Estimates, from a fitted model

ML-estimated electron affinity EA [eV]
Cd$_{3}$GeSTe$_{4}$Zn | 4.1
Lu2Se3 (Ia-3) | 3.0
Tl$_{3}$Sn$_{2}$Br$_{17}$ | 5.3
CH$_{5}$N$_{2}$GeO$_{3}$ | 2.6